ML-r2SCAN predicts that Co12Cu2Pd [C2/m] has an E_f of 0.1 eV/atom. ML-r2SCANh gives Mn32C15Ga [Im-3m] an E_f of 0.0 eV/atom. ML-r2SCAN predicts that Os2Ir5Sc8 [Cmmm] has an E_f of -0.9 eV/atom. ML-r2SCAN predicts that Cd7Pt3Sn2 [P-3m1] has an E_f of -0.3 eV/atom.